crystal	method	remark	mean coordination number ⟨r⟩
Sb₄₀Ga₁₂Se₄₈ glass	ML-r²SCAN+rVV10	a learned potential made the glass	2.8